Calculated results with some random noise added

The V_C-Ti_Si associate in 4H-SiC (space group P63mc, No. 186) was studied in approximate hybrid DFT (HSE06), where its E_CBM - E(0/−1) equals 1.31 eV.
Within approximate hybrid DFT (HSE06), the O_N-O_N associate in sinoite (Si2N2O) (remark: the host may rearrange around O_N–O_N(-1)) is found to have an E_CBM - E(−1/−2) of 1.17 eV.
The point defect V_W in 2H-WSe2 was studied in approximate hybrid DFT (HSE06) (remark: at or just beyond a band edge in HSE06), where its E_CBM - E(+1/0) equals 1.07 eV.
Within approximate hybrid DFT (HSE06), the Sn_In-F_O associate in InGaZnO4 (space group P2/m, No. 10) (compositionally ordered alloy) (remark: at or just beyond a band edge in HSE06) is found to have an E_CBM - E(+2/0) of -0.29 eV.
Within approximate hybrid DFT (HSE06), Cl on S's site next to Se on S's site in 2H-MoS2 (space group P63/mmc) (remark: Cl_S–Se_S(0) has its parts in two layers) is found to have an E_CBM - E(+1/0) of 0.46 eV.
Within approximate hybrid DFT (HSE06), the Mg_Si-C_Si associate in β-Si3N4 (space group P63/m, No. 176) (remark: some electrons of C_Si–Mg_Si(-4) may be the host's own; C_Si–Mg_Si(-4) may not be converged) is found to have an E_CBM - E(−2/−4) of 0.55 eV.